{"compound": "Ca₃Sc₆Be₂Nb₃Si₈", "space_group": "P4/mmm", "method": "ML-r2SCAN", "rigidity modulus [GPa]": 56}
{"compound": "orthorhombic SrZrO₃", "space_group": "Pnma", "system": "V(O)⁰, O-rich limit", "method": "ML-r2SCAN", "defect formation enthalpy ΔHf [eV]": 7.1}
{"compound": "Ni2Rh4IrPt", "space_group": "P4/mmm", "method": "ML-r2SCAN", "unscreened plasma frequency [eV]": 5.4}
{"compound": "ZnAlON", "space_group": "R3m", "system": "T = 300 K", "method": "ML-r2SCAN", "isotopically pure κph [W/m·K]": 53}